ML estimates for materials that may not exist.

1. tetragonal AgRu2Sn (No. 123): ML-r2SCAN K0 185 GPa
2. BeS(111)A with a NiAl(110) overlayer, coincidence cell 3: ML-r²SCAN+rVV10 with HSE06 band edges (remark: this method failed a lab check) Ec − EF at the interface 1.80 eV
3. NiGe(001)/Zr3GeO8(101) stack: ML-r²SCAN+rVV10 (remark: this method failed a lab check) ideal work of separation 1.47 J/m2
4. a-Sm0.8Hf0.2O1.6 on 4H-SiC: ML-r²SCAN with hybrid band edges (remark: a learned potential made the glass; this method failed a lab check; 4f levels left out) CBO (insulator relative to the semiconductor) -0.06 eV
5. amorphous Al36Ni33Hf31 oxide: ML-r²SCAN+rVV10 (remark: a learned potential made the glass) mass density (ρ) 6.44 g/cc
6. tetragonal NdO4Ta (No. 141): ML-HSE06 E_form -3.29 eV atom⁻¹
7. trigonal In2O9Sc4 (No. 165), Mn_Sc: ML-r²SCAN with HSE06 band edges (remark: further charges may be stable) (0/−) level relative to the valence band maximum 3.41 eV
8. NbTe2 deposited on SiGe(001): ML-r2SCAN interfacial energy per unit area (γ_int) 0.88 J/m2
9. a-(ZrO2)0.611(La2O3)0.208(Bi2O3)0.181: ML-r²SCAN+rVV10 (remark: a learned potential made the glass) tensile modulus 84 GPa
10. ZnS0.375Se0.1875Te0.4375/Al0.125Ga0.875As0.625Sb0.375 on GaAs(001): ML-HSE06 + spin-orbit coupling (remark: this method failed a lab check) CBO (second layer relative to the first layer) -0.15 eV
11. In0.25Ga0.75As0.125Sb0.875/InAs0.9375Sb0.0625 heterojunction, coherently strained to (001)-oriented InAs: ML-HSE06 + spin-orbit coupling (remark: this method failed a lab check) CBO (second layer relative to the first layer) -0.68 eV
12. Mo2C(010)/GaP(100) stack: ML-r²SCAN+rVV10 (remark: this method failed a lab check) ideal work of separation 3.32 J/m2
13. Ba0.5Sr0.5Zr0.25Hf0.75O3/Ca0.5Pb0.5HfO3 on Ca0.5Pb0.5SnO3(001): an ML model of a dielectric-dependent hybrid + spin-orbit coupling (remark: this method failed a lab check) CBO (second layer relative to the first layer) 0.03 eV
14. amorphous SiO2/HfO2 with a mixed-oxide dipole layer (50% La, 50% Nd): ML-r2SCAN (remark: a learned potential made the glass; this method failed a lab check; the HfO2 is largely crystalline) Vth shift -0.621 V
15. β-Al0.5In0.5GaO3/β-Al0.5Ga1.5O3 on β-In0.25Ga1.75O3(001): an ML model of a dielectric-dependent hybrid + spin-orbit coupling (remark: this method failed a lab check) CBO (second layer relative to the first layer) 0.29 eV
16. cubic Cu3La (No. 221), Cu–La exchange defect, charge: 0: ML-r2SCAN total energy change on exchanging the positions of two nearby atoms 1.89 eV
17. TiIr3 deposited on β-Ga2O3(001): ML-r²SCAN with HSE06 band edges (remark: this method failed a lab check) Ec − EF at the interface 0.36 eV
18. cubic Ag2Al3Ge3Ir4 (No. 225), (1 1 0) facet: ML-r2SCAN work function 4.66 eV
19. amorphous SiO2/HfO2 with a mixed-oxide dipole layer (75% Cs, 25% Ti): ML-r2SCAN (remark: a learned potential made the glass; this method failed a lab check; the HfO2 is largely crystalline) Vth shift -1.722 V
20. PtAlGeIrTe2 (P21/c), at 300 K: ML-r2SCAN monoisotopic lattice thermal conductivity 8.7 W/(m·K)
21. monoclinic CaMgSe4Sn2 (No. 10): ML-r²SCAN+rVV10 (remark: without LO-TO splitting) highest optical phonon frequency at Γ 227 1/cm
22. a-(HfO2)0.791(Ta2O5)0.07(ZrO2)0.139: ML-r²SCAN+rVV10 (remark: a learned potential made the glass) mass density (ρ) 8.83 g/cc
23. orthorhombic CrO4ScZn (No. 74): ML-r²SCAN+U E_form -2.77 eV atom⁻¹
24. tetragonal MoPt7 (No. 139): ML-r2SCAN shear modulus μ 78 GPa
25. monoclinic Fe2HfO6V (No. 14): ML-r²SCAN+U (remark: without LO-TO splitting) highest optical phonon frequency at Γ 707 1/cm
26. tetragonal Bi5Co2Mg2Zr (No. 127), Co–Bi exchange defect, charge: 0: ML-r2SCAN total energy change on exchanging the positions of two nearby atoms 2.11 eV
27. monoclinic ordered Hf0.75Ti0.25GaTe0.75Se2.25 (No. 12): ML-HSE06 estimated bandgap 0.60 eV
28. In2S3(001)/Ag2BaSnS4(001) stack: ML-r²SCAN+rVV10 (remark: this method failed a lab check) ideal work of separation 0.50 J/m2
29. monoclinic Au3IrY4 (No. 15): ML-r2SCAN E_form -0.92 eV atom⁻¹
30. Pt2Te3 deposited on AlN(0001): ML-r2SCAN interfacial energy per unit area (γ_int) 2.05 J/m2
31. Mg3ZnS4 (P3m1): ML-HSE06, on the structure from r²SCAN+D4 optical dielectric constant ε∞ calculated with HSE06 4.06
32. Si0.0625Ge0.9375/Si0.71875Ge0.28125 heterojunction, coherently strained to (001)-oriented Si0.5Ge0.5: ML-HSE06 + spin-orbit coupling (remark: this method failed a lab check) VBO (first layer relative to the second layer) 0.59 eV